At the ML-r2SCAN+rVV10 level, R-3m SrSn2As2(0001) on P63/mmc WS2(0001) (remark: this method failed a lab check) shows a separation work of 0.3 J m⁻².
At the ML-r2SCAN+rVV10 level, SnO (001)/Zr (10-10) (remark: this method failed a lab check) shows a separation work of 1.7 J m⁻².
According to ML-r2SCAN+rVV10, Au (111)/InGaP2 (100) [zincblende (110)] (remark: this method failed a lab check) has a separation work of 1.4 J m⁻².
At the ML-r2SCAN+rVV10 level, cubic TaN (100)/NiSb (10-10) (remark: this method failed a lab check) shows a separation work of 1.4 J m⁻².